Values estimated by a neural network (not calculations).

[ML-DD-RSH-CAM] BeO3Ra2 (Imm2, No. 44), O-site vacancy (V_O) (remark: further charges may be stable): (+/0) level relative to the valence band maximum = 4.30 eV
[ML-r2SCAN with HSE06 band edges] rhombohedral SmCuS₂ (#166), iron replacing samarium (remark: further charges may be stable; 4f levels left out): (+/0) level relative to the valence band maximum = 0.22 eV
[ML-r2SCAN+rVV10 with HSE06 band edges] Al2As4GaTl (Pmn21, No. 31), As-site vacancy (V_As) (remark: further charges may be stable): (+/0) level relative to the valence band maximum = 0.70 eV
[ML-HSE06] Al2C2Mg (P-3m1, No. 164), Sc-on-Mg substitution (Sc_Mg) (remark: further charges may be stable): (+/0) level relative to the valence band maximum = 2.04 eV